Values estimated by a neural network for materials that may not exist (not simulated directly)

NiIr3Ga2 [P-4m2] / ML-r2SCAN / G: 94 GPa
Hf(0001) on Zr-ended SrZrO3(010) (orthorhombic perovskite structure) / ML-r²SCAN+rVV10 with HSE06 band edges / electron injection barrier: 1.05 eV